Task: estimate the ML-r2SCAN result for Cu2 In3 La9 Rh5 Zr6 (space group C2, #5).
Answer: reflection dip wavelength λ_dip 480 nm

Task: estimate the ML-r2SCAN result for the Ca-Pd-Ga compound CaPd2Ga4 (space group C2/c, #15).
Answer: reflection dip wavelength λ_dip 469 nm

Task: estimate the ML-r2SCAN result for Pd2ZrIn (space group P63/mmc).
Answer: reflection dip wavelength λ_dip 705 nm

Task: estimate the ML-r2SCAN result for BaPd2Ge (space group Pnma).
Answer: reflection dip wavelength λ_dip 514 nm

Q: What does ML-r2SCAN give for ErNiGa5 (space group P4/mmm)?
A: The reflection dip wavelength λ_dip is 657 nm.

Task: estimate the ML-r2SCAN result for Ho3Ta8Al2Zn10 (space group P42/mnm).
Answer: reflection dip wavelength λ_dip 501 nm

Q: What does ML-r2SCAN give for the Mg-Pd-Pt compound Mg2Pd4Pt5 (space group Fmmm, #69)?
A: The reflection dip wavelength λ_dip is 475 nm.

Q: What does ML-r2SCAN give for strontium bismuth oxide (SrBiO3) (space group Fm-3m, #225)?
A: The reflection dip wavelength λ_dip is 610 nm.